formula  space group  functional  max. thickness-mode k² [%]
KGeIO6  P312  ML-r²SCAN  0.0